Estimated by a model fitted to DFT

We ran ML-predicted r2SCAN+rVV10 on tantalum diboride (10-11) [P6/mmm]/ruthenium diboride (001) [Pmmn] and found that its work of separation is 3.2 J/m².
We ran ML-predicted r2SCAN+rVV10 on scandium antimonide (100) [Fm-3m]/cesium (100) [Im-3m] and found that its work of separation is 0.7 J/m².
We ran ML-predicted r2SCAN+rVV10 on niobium ditelluride (20-1) [C2/m]/molybdenum monoboride (001) [I4_1/amd] and found that its work of separation is 1.5 J/m².
We ran ML-predicted r2SCAN+rVV10 on magnesium fluoride (100) [P4_2/mnm]/Ag2SiS3 (001) [P2_1/c] and found that its work of separation is 0.3 J/m².